Surrogate-model predictions

Formula  Method  Remark  Interfacial work of separation [J/m2]
CuAl(001) on top of Mo₂N(001)  ML-predicted r2SCAN+rVV10  -  2.8
ZrSi₂(010) on top of ZrS₃(001)  ML-predicted r2SCAN+rVV10  this method failed a lab check: work of separation  2.05
ThGe(100) on top of MoSi₂(001)  ML-predicted r2SCAN+rVV10  -  2.21
Fm-3m Li3Sb(100) on P212121 Ag2SiO3(001)  ML-predicted r2SCAN+rVV10  -  2.42
Ba₂ZrS₄(001) on top of Sr₃GeO(010)  ML-predicted r2SCAN+rVV10  -  0.98
ScNiBi(110) on top of MnO₂(110)  ML-predicted r2SCAN+rVV10  -  2.52
P-3m1 BaMg2P2(10-11) on P-3m1 Mg3Sb2(10-11)  ML-predicted r2SCAN+rVV10  -  1.13
BaNiO₃(112̄0) on top of PbBr₂(100)  ML-predicted r2SCAN+rVV10  -  1.09
Ta(100) on top of CaGa₄O₇(100)  ML-predicted r2SCAN+rVV10  this method failed a lab check: work of separation  3.02
NbGa₃(112) on top of K₂Pt(110)  ML-predicted r2SCAN+rVV10  this method failed a lab check: work of separation  1.38
Fm-3m NaCl(100) on Fm-3m Li2Te(110)  ML-predicted r2SCAN+rVV10  -  0.23
TlBiS₂(0001) on top of Pd₃P₂S₈(0001)  ML-predicted r2SCAN+rVV10  -  0.27
KO(110) on top of Nb₂O₅(001)  ML-predicted r2SCAN+rVV10  -  1.37
Hf(101̄0) on top of NbPd₃(112)  ML-predicted r2SCAN+rVV10  -  4.18
MgAg(110) on top of IrO₂(101)  ML-predicted r2SCAN+rVV10  -  2.71
Ca₂Pt₃O₈(0001) on top of ZnO(101̄0)  ML-predicted r2SCAN+rVV10  -  1.42
V(110) on top of IrAs₃(100)  ML-predicted r2SCAN+rVV10  this method failed a lab check: work of separation  3.74
Bi₂Ru₂O₇(100) on top of CoSi(100)  ML-predicted r2SCAN+rVV10  -  1.93
NiMnSb(100) on top of RbMnF₃(100)  ML-predicted r2SCAN+rVV10  this method failed a lab check: work of separation  1.34
ScSb(100) on top of CdF₂(110)  ML-predicted r2SCAN+rVV10  this method failed a lab check: work of separation  1.22
P42/mnm Ti2N(110) on R-3m Ba3Nb2O8(0001)  ML-predicted r2SCAN+rVV10  this method failed a lab check: work of separation  1.18
Cr₃C(011) on top of Mg(101̄0)  ML-predicted r2SCAN+rVV10  -  2.89
Cu₂GeTe₃(010) on top of cubic C(110)  ML-predicted r2SCAN+rVV10  this method failed a lab check: work of separation  1.89
SiTe₂(101̄0) on top of PrH₂(111)  ML-predicted r2SCAN+rVV10  -  1.37